Note: every value here is a machine-learned estimate of the named method's result; none was calculated or measured. Some random noise has been added.

Within ML-estimated r2SCAN+rVV10, the interfacial work of separation (both surfaces relaxed, impurity retained by the one that binds it more strongly) for an interface holding F at 0.47 monolayer coverage between Ir(111) and rock salt-type TaN(001) (remark: this method has passed no lab check, and failed one on pairs that react) comes to 1.4 J/m².
The separation energy per unit area (after relaxation, impurity kept on the side that minimizes the energy) for the interface between Pd(111) and baddeleyite-type ZrO2(111) containing Mn at 12.1 atoms per nm² (remark: this method failed a lab check: a work of adhesion's change between two substrates), according to ML-estimated r2SCAN+rVV10, is 1.9 J/m2.
For reference, the ML-estimated r2SCAN+rVV10 work of separation (relaxed, with the impurity staying on whichever surface gives the lower energy) for Sb(0001) deposited over an amount of Cr equivalent to 0.62 ML on Si-ended W5Si3-type W5Si3(110) (remark: this method has passed no lab check, and failed one on pairs that react) is about 1.80 J/m².
Modelling Mo(110) on berlinite-type AlPO4(10-12) with B at a dose of 1.3e15 cm^-2 where the two meet (remark: not checked against measurements) with ML-estimated r2SCAN, one finds that the film-substrate work of separation (including relaxation, with the impurity remaining on the surface where it is more stable) is about 0.6 J/m2.
The short answer is that the ML-estimated r2SCAN+rVV10 relaxed work of separation for an interface holding S at 13.0 atoms per nm² between Au(001) and spinel-type MgGa2O4(001) (remark: this method failed a lab check: a work of adhesion's change between two substrates) is 0.2 J/m².
Result for the Ba(110)/B-ended aluminium diboride-type VB2(0001) interface with F at a coverage of 1.33 ML (remark: not checked against measurements), ML-estimated r2SCAN level, relaxed work of separation (cost per unit area of detaching the film, with the impurity on the more favourable face): 2.43 J/m².
As for the Cu(111)/MgB2(10-11) (aluminium diboride structure) boundary decorated with Cl impurities at 4.4e14 cm⁻² (remark: this method has passed no lab check, and failed one on pairs that react), the work of adhesion (energy per area to part the interface into relaxed surfaces, leaving the impurity where the energy is lower) with ML-estimated r2SCAN+rVV10 comes out at about 0.33 J/m2.
Entry for a layer of Pb(111) on a substrate of scheelite-type CaMoO4(112) with an amount of C equivalent to 1.29 ML sandwiched between them (remark: not checked against measurements): ML-estimated r2SCAN relaxed work of separation (impurity left on the energetically preferred surface) = 0.1 J/m².
The film-substrate work of separation (including relaxation, with the impurity remaining on the surface where it is more stable) that ML-estimated r2SCAN assigns to wurtzite-type ZnO(10-10) covered first with 1.1e15 Cr atoms per square centimetre and then with Sb(0001) (remark: not checked against measurements) is 1.3 J/m2.
The ML-estimated r2SCAN result for the film-substrate work of separation (including relaxation, with the impurity remaining on the surface where it is more stable) of an overlayer of Sn(100) on fluorite-type CoSi2(111) with 9.8 atoms of N per square nanometre at the buried interface (remark: not checked against measurements) is about 1.1 J/m².
As for the Cu(111)-on-lithium niobate-type LiTaO3(10-10) interface carrying 13.5 atoms of Mn per square nanometre (remark: this method failed a lab check: a work of adhesion's change between two substrates), the separation energy per unit area (after relaxation, impurity kept on the side that minimizes the energy) with ML-estimated r2SCAN+rVV10 comes out at about 1.85 J/m².
Result for a layer of Ru(0001) on a substrate of Ti-ended tetragonal perovskite-type PbTiO3(100) with H at a dose of 3.1e14 cm^-2 sandwiched between them (remark: not checked against measurements), ML-estimated r2SCAN level, separation energy per unit area (after relaxation, impurity kept on the side that minimizes the energy): 1.2 J/m2.
For the Pt(111)/RuO2(100) (rutile structure) boundary decorated with H impurities at 2.9e14 cm⁻² (remark: this method has passed no lab check, and failed one on pairs that react), the relaxed separation work expected from ML-estimated r2SCAN+rVV10 is 1.6 J/m².
When NiAl(110) on Si-ended FeSi-type CoSi(111) with 7.5 atoms/nm² of O where the two meet (remark: this method has passed no lab check, and failed one on pairs that react) is treated with ML-estimated r2SCAN+rVV10, the relaxed work of separation is 1.6 J/m².
